Rough figures, taken from calculations and perturbed at random

When a complex of a Ca substitutional on Ga and Li in an interstitial position in GaN is calculated with approximate HSE, the binding energy (positive if they attract) (Ca_Ga(-1) + Li_i(+1) → Ca_Ga–Li_i(0)) is 0.65 eV.
When C on O's site next to Ta on Hf's site in HfO2 (Pca21) is calculated with approximate HSE, the binding energy (positive if they attract) (C_O(-2) + Ta_Hf(-1) → C_O–Ta_Hf(-3)) is 0.32 eV.
We ran approximate HSE on a Nb substitutional on Zr in monoclinic O<sub>2</sub>Zr (P2<sub>1</sub>/c) and found that its transition level above valence band (0/-1) is 4.53 eV.
We ran approximate HSE on C on Si's site next to Sb on Si's site in diamond cubic Si (Fd-3m) and found that its binding energy (positive if they attract) (C_Si(0) + Sb_Si(+1) → C_Si–Sb_Si(+1)) is -0.48 eV.